A fitted model's guesses.

Crystal & Theory & Shortest distance across [Å] \\
\hline
film of orthorhombic Y$_{3}$GaO$_{6}$ (110) on hexagonal Ta$_{3}$AlC$_{2}$ (0001) & ML-r²SCAN+rVV10 & 2.1 \\
R-3m Ba3V2O8(0001) on Fd-3m Si(111), fit 3 & ML-r²SCAN+rVV10 & 3.4 \\
film of monoclinic ZrSe$_{3}$ (001) on rhombohedral RbHoO$_{2}$ (10$\bar{1}$4) & ML-r²SCAN+rVV10 & 3.4 \\
film of tetragonal BaTiO$_{3}$ (110) on rhombohedral ZnCO$_{3}$ (10$\bar{1}$4) & ML-r²SCAN+rVV10 & 2.0 \\
film of cubic CoCr$_{2}$O$_{4}$ (111) on tetragonal Cu$_{2}$HgSiTe$_{4}$ (001) & ML-r²SCAN+rVV10 & 2.0 \\
Pm-3m TiRu(110) on Pa-3 RuS2(100) & ML-r²SCAN+rVV10 & 2.3 \\
film of cubic TiPtGe (110) on TiSi$_{2}$ (010) (Fddd) & ML-r²SCAN+rVV10 & 2.4 \\
film of orthorhombic CrB (111) on hexagonal WC (10$\bar{1}$0) & ML-r²SCAN+rVV10 & 1.6 \\
film of InSe (0001) (P$\bar{6}$m2) on cubic PbF$_{2}$ (110) & ML-r²SCAN+rVV10 & 3.3 \\
film of trigonal ThCu$_{2}$P$_{2}$ (0001) on InSe (0001) (P$\bar{6}$m2) & ML-r²SCAN+rVV10 & 2.7 \\
P63/mmc TaS2(0001) on P43212 ZnP2(001) & ML-r²SCAN+rVV10 & 2.5 \\
Fm-3m NbC(100) on R-3 BaSnF6(01-12), fit 2 & ML-r²SCAN+rVV10 & 2.2 \\